Machine-learning estimates, not calculations

## polar orthorhombic HfO2 [Pca21], Ta on the Hf site paired with Ti replacing a Hf atom
ML-estimated HSE06 results
binding energy of the complex formed via Ta_Hf(+1) + Ti_Hf(-1) → Ta_Hf–Ti_Hf(0): 0.32 eV

## wurtzite GaN, interstitial Li beside Hf substituting for Ga
estimated HSE06 results
binding energy evaluated at the conduction band's bottom: -0.39 eV

## 4H-SiC, S_C-Sn_Si complex
ML-HSE06 results
binding energy (attraction positive) for S_C(0) + Sn_Si(0) → S_C–Sn_Si(0): 0.12 eV

## diamond cubic silicon, complex formed by an O substitutional and interstitial vanadium
ML-hybrid DFT (HSE06) results
binding energy Eb (EF at midgap, positive if bound): 2.04 eV

## crystalline InGaZnO4, with Ga and Zn ordered in rows, Be on Ga's site next to Si on Ga's site
surrogate HSE06 results
binding energy (attraction positive) for Be_Ga(0) + Si_Ga(+1) → Be_Ga–Si_Ga(+1): 0.19 eV

## cubic In2O3, Al on In's site next to Na on In's site
surrogate HSE06 results
binding energy (positive if they attract) (Fermi level at the conduction band's bottom): 0.11 eV

## corundum (Al2O3), complex of substitutional germanium on the aluminum sublattice and an indium atom occupying an aluminum site
estimated HSE06 results
binding energy (positive if they attract) (Fermi level at the conduction band's bottom): -0.33 eV

## low quartz (SiO2), nearest-neighbour configuration of Be substituting for Si and one Y atom in place of a host Si atom
surrogate HSE06 results
pair binding energy at total charge 0: 2.68 eV